formula; symmetry; theory; remark; result
InNb2Ti5TaSb3; P-42m; ML-r2SCAN; -; plasma energy 2.61 eV
amorphous Ge66Al32La2 oxide; -; ML-r2SCAN; a learned potential made the glass; estimated band gap including tail states 3.62 eV